Estimated by a model fitted to DFT

| Compound | Space group | Case | Functional | Result |
|---|---|---|---|---|
| α-quartz SiO2 | - | complex of a N atom occupying an O site and a N_i interstitial | surrogate HSE06 | fixed-charge binding energy for N_O(-1) + N_i(-1) → N_O–N_i(-2) -0.83 eV |
| bulk 2H-MoS2 | - | aluminum substituting for molybdenum paired with a Mn_Mo substitution | estimated HSE06 | equilibrium binding energy at mid-gap 0.63 eV |
| wurtzite AlN | P63mc | single Re atom replacing Al as a nearest neighbour of a single B atom replacing Al | ML-estimated HSE06 | complex binding energy, B_Al(0) + Re_Al(-1) → B_Al–Re_Al(-1) 0.39 eV |
| monoclinic ZrO2 | P21/c | C_i defect in the first coordination shell of the O interstitial | ML-predicted HSE06 | fixed-charge binding energy for C_i(0) + O_i(-2) → C_i–O_i(-2) 0.6 eV |
| θ-Al2O3 | - | nearest-neighbor pair of Re replacing an Al atom and Lu replacing an Al atom | surrogate HSE06 | binding energy with pair and constituents neutral 0.23 eV |
| fluorite CeO2 | - | nearest-neighbor pair of Mg replacing a Ce atom and Cd replacing a Ce atom | ML-predicted HSE06 | binding energy in the neutral charge state 1.15 eV |
| c-Si | - | interstitial Mn as a nearest neighbour of one Sb atom in place of a host Si atom | ML-estimated HSE06 | neutral complex dissociation energy 0.2 eV |
| rutile TiO2 | P42/mnm | nearest-neighbour configuration of a single O vacancy and an interstitial Na atom | ML-estimated HSE06 | energy gain upon v_O(0) + Na_i(+1) → v_O–Na_i(+1) 0.19 eV |
| 4H-SiC | - | complex of substitutional Cu on the Si sublattice and Re substituting for Si | ML-predicted HSE06 | binding energy (positive if they attract) (Cu_Si(-1) + Re_Si(+1) → Cu_Si–Re_Si(0)) 1.67 eV |
| zinc-blende SiGe | F-43m | Sn occupying one Ge site in the first coordination shell of an interstitial Co atom, an ordered alloy | ML-predicted HSE06 | binding energy (positive if they attract) (Sn_Ge(0) + Co_i(+1) → Sn_Ge–Co_i(+1)) 0.06 eV |
| wurtzite GaN | - | interstitial C next to interstitial Li | surrogate HSE06 | energy lowering upon pairing, C_i(-1) + Li_i(+1) → C_i–Li_i(0) 1.26 eV |
| hafnon, HfSiO4 | - | vacant Hf site and an extra Be atom between lattice sites side by side | ML-predicted HSE06 | binding energy in the neutral charge state 10.54 eV |
| wurtzite ZnO | - | Ga_Zn-P_O pair | ML-predicted HSE06 | binding energy for all-neutral constituents 1.94 eV |
| HfO2 | Pca21 | Si_Hf-Hf_i complex | ML-HSE06 | binding energy at E_F = mid-gap 1.74 eV |
| 2H-WS2 | P63/mmc | Na substituting for W next to Re substituting for W | ML-HSE06 | binding energy (Fermi level at the conduction band's bottom) 1 eV |
| C | Fd-3m | first-neighbour pair formed by Ge on the C sublattice and an empty C lattice site | estimated HSE06 | binding energy (positive if they attract) (Ge_C(0) + v_C(-1) → Ge_C–v_C(-1)) 6.71 eV |
| In0.5Ga0.5As, with In and Ga in alternate (001) planes (the real alloy is mostly random) | - | Sc_In-Cl_i pair | ML-predicted HSE06 | binding energy in the neutral charge state 0.38 eV |
| β-Ga2O3 | - | N on O's site next to interstitial O | surrogate HSE06 | binding energy (positive if they attract) (N_O(-1) + O_i(-2) → N_O–O_i(-3)) -0.59 eV |
| cubic In2O3 | - | F at a site normally held by O and one Ni atom in place of a host In atom side by side | ML-estimated HSE06 | energy lowering upon pairing, F_O(+1) + Ni_In(0) → F_O–Ni_In(+1) 0.27 eV |
| h-BN | P63/mmc | complex of one C atom in place of a host N atom and a single Mn interstitial at nearest-neighbour separation | ML-HSE06 | energy gain upon C_N(-1) + Mn_i(0) → C_N–Mn_i(-1) 0.79 eV |
| HfZrO4 | Pc | P_Zr-Sc_Hf complex, an ordered alloy | surrogate HSE06 | binding energy (positive if they attract) (Fermi level at the host's own trapped hole's level) 0.15 eV |
| zinc-blende ZnS | F-43m | complex of aluminum at a zinc site and iron in place of one zinc atom | surrogate HSE06 | binding energy (positive if they attract) (Al_Zn(+1) + Fe_Zn(0) → Al_Zn–Fe_Zn(+1)) 0.13 eV |
| zinc-blende GaSb | F-43m | 1NN complex of the Ga_Sb substitutional defect with La occupying one Ga site | surrogate HSE06 | binding energy (positive if they attract) (between neutral defects) 0.56 eV |
| bulk 2H-WSe2 | - | nearest-neighbour pair of Ta on the W sublattice and the Ti-on-W substitution | ML-estimated HSE06 | binding energy with pair and constituents neutral 0.09 eV |